At the ML-HSE06 + SOC level, the InₓAl₁₋ₓAs (x = 0.375)–In₀.₁₈₇₅Al₀.₅Ga₀.₃₁₂₅As heterointerface on GaAs(001) (remark: this method failed a lab check) shows a CBO (second layer relative to the first layer) of 0.0 eV.

At the ML-r2SCAN level, Sr2MgIr6O15 (space group P4bm) (remark: without LO-TO splitting) shows a highest optical phonon frequency at Γ of 727 cm^-1.